Surrogate-model predictions

| formula | theory | remark | result |
|---|---|---|---|
| film of TiSi2(001) [Fddd] on cubic InAs(111)A | ML-predicted r2SCAN+rVV10 | this method failed a lab check: work of separation | work per unit area to separate the interface into two free surfaces 1.61 J/m² |
| Ti(0001)/Si-terminated La2SiO5(010) | ML-predicted r2SCAN+rVV10 | this method failed a lab check: a work of adhesion's change between two substrates | reversible work per unit area to separate the interface into two free surfaces 1.72 J/m² |
| Pbcn Mo2C(010) on P63/mmc AlTi4N3(0001) | ML-predicted r2SCAN+rVV10 | - | work per unit area to separate the interface into two free surfaces 5.06 J/m² |
| Fm-3m Pt(111) on F-43m AlAs(110) | ML-predicted r2SCAN+rVV10 | this method failed a lab check: work of separation | work per unit area to separate the interface into two free surfaces 2.77 J/m² |
| film of skutterudite CoSb3(110) on rhombohedral RbNdS2(10-14) | ML-predicted r2SCAN+rVV10 | - | work per unit area to separate the interface into two free surfaces 0.74 J/m² |
| film of 3C-Ag(110) on α-Ga(111) | ML-predicted r2SCAN+rVV10 | - | work per unit area to separate the interface into two free surfaces 1.84 J/m² |
| film of hexagonal Pt2Ge(10-10) on rhombohedral Ni3C(01-12) | ML-predicted r2SCAN+rVV10 | - | work per unit area to separate the interface into two free surfaces 3.84 J/m² |
| C2/c Y2MoO6(100) on Cmc21 Ca3Ti2O7(100) | ML-predicted r2SCAN+rVV10 | - | work per unit area to separate the interface into two free surfaces 1.35 J/m² |
| film of orthorhombic TiSi(210) on tetragonal Ta2Si(101) | ML-predicted r2SCAN+rVV10 | - | work per unit area to separate the interface into two free surfaces 3.52 J/m² |
| film of monoclinic Lu2WO6(101) on rhombohedral Ga2O3(01-12) | ML-predicted r2SCAN+rVV10 | - | work per unit area to separate the interface into two free surfaces 2.19 J/m² |
| film of hexagonal Zr5Si3(10-10) on cubic PrH2(110) | ML-predicted r2SCAN+rVV10 | - | work per unit area to separate the interface into two free surfaces 2.26 J/m² |
| Pt(001)/WO2(111) | ML-predicted r2SCAN+rVV10 | this method has passed no lab check, and failed one on pairs that react | reversible work per unit area to separate the interface into two free surfaces 2.22 J/m² |
| film of hexagonal WC(10-10) on β-Co(100) | ML-predicted r2SCAN+rVV10 | - | work per unit area to separate the interface into two free surfaces 5.15 J/m² |
| Y(0001) on Si-ended CoSi(111) (FeSi structure) | ML-predicted r2SCAN+rVV10 | this method has passed no lab check, and failed one on pairs that react | reversible work per unit area to separate the interface into two free surfaces 3.81 J/m² |
| Fm-3m LaSe(100) on P-3m1 SrZn2As2(0001) | ML-predicted r2SCAN+rVV10 | this method failed a lab check: work of separation | work per unit area to separate the interface into two free surfaces 0.93 J/m² |
| film of tetragonal HgI2(001) on rhombohedral CaGa2As2(11-20) | ML-predicted r2SCAN+rVV10 | - | work per unit area to separate the interface into two free surfaces 0.31 J/m² |
| film of trigonal Ti6O(0001) on tetragonal TaRu(101) | ML-predicted r2SCAN+rVV10 | - | work per unit area to separate the interface into two free surfaces 4.65 J/m² |
| film of hexagonal Zr5Si3(0001) on cubic La(111) | ML-predicted r2SCAN+rVV10 | - | work per unit area to separate the interface into two free surfaces 2.53 J/m² |
| film of trigonal TiSe2(0001) on orthorhombic Rb2P3(111) | ML-predicted r2SCAN+rVV10 | this method failed a lab check: work of separation | work per unit area to separate the interface into two free surfaces 0.61 J/m² |
| Cmcm NiB(110) on Pm-3m Pd3Sn(110) | ML-predicted r2SCAN+rVV10 | - | work per unit area to separate the interface into two free surfaces 4.39 J/m² |
| film of tetragonal MoSi2(101) on monoclinic Ni3Sn4(100) | ML-predicted r2SCAN+rVV10 | - | work per unit area to separate the interface into two free surfaces 2.91 J/m² |
| film of orthorhombic RuP2(001) on triclinic In4Sn3O12(001) | ML-predicted r2SCAN+rVV10 | - | work per unit area to separate the interface into two free surfaces 1.92 J/m² |
| film of hexagonal YGa2(10-11) on orthorhombic CaAg(001) | ML-predicted r2SCAN+rVV10 | - | work per unit area to separate the interface into two free surfaces 2.01 J/m² |
| film of tetragonal InPS4(100) on trigonal BaSb2O6(11-20) | ML-predicted r2SCAN+rVV10 | - | work per unit area to separate the interface into two free surfaces 0.71 J/m² |